Values estimated by a neural network (not simulated directly).

* rhombohedral CdZn4Se5 in No. 160, In replacing Cd (In_Cd): ML-r²SCAN with HSE06 band edges (remark: further charges may be stable) transition level ε(0/-) measured from the VBM 2.1 eV
* Y5Tm5As2S12 in P-1: ML-DFT (r2SCAN) shear modulus 38 GPa
* monoclinic BiMn2GaS6 in No. 11: ML-HSE06+SOC effective mass of electrons 1.1 m_0
* hexagonal Y3Ga6FeAu9 in No. 194: ML-r²SCAN+rVV10 predicted energy gap 0.0 eV
* YSe(100)/Rb2PbCl6(100) interface: ML-r²SCAN+rVV10 with HSE06 band edges (remark: this method failed a lab check) electron Schottky barrier 0.3 eV
* SnSe2 in I4/mcm, (301) surface: ML-DFT (PBEsol) surface energy σ 0.2 J/m2
* LuSi/Ge(111) interface: ML-r²SCAN with HSE06 band edges (remark: this method failed a lab check) electron Schottky barrier 0.4 eV
* amorphous SiO2/HfO2 interface modified by an oxide layer of 75 at.% Ra and 25 at.% Mg on a cation basis: ML-DFT (r2SCAN) (remark: a learned potential made the glass; this method failed a lab check; the HfO2 is largely crystalline) ΔV_T -1.00 V
* BaHgZnF6 in P-31c, F vacancy: ML-DD-RSH-CAM (remark: further charges may be stable) transition level ε(0/-) measured from the VBM 6.8 eV
* orthorhombic CsCuSe4 in No. 19: ML-HSEsol ε_∞ 6.2
* orthorhombic CaMnN3 in No. 63, neutral missing N atom (v_N), N-rich: ML-DFT (r2SCAN) formation enthalpy 0.5 eV
* amorphous S82Sc14Ti4 oxynitride with 30% N: ML-DFT (r2SCAN) (remark: a learned potential made the glass) ΔE_form -1.8 eV atom⁻¹
* monoclinic Sr2Co(AlO3)2 in No. 12: ML-r²SCAN+U (remark: without LO-TO splitting) highest Γ-point phonon frequency 766 1/cm
* monoclinic La(CrO4)F in No. 14, (010) face, from the bulk band edges: ML-DFT (r2SCAN) VBM depth below vacuum 8.2 eV
* monoclinic CuFeTeS in No. 9, (010) face, from the bulk band edges: ML-hybrid DFT (HSE06) VBM depth below vacuum 5.8 eV
* triclinic Zn2B5O9Br·H2O in No. 1: ML-DFT (r2SCAN) static dielectric constant ε_0 7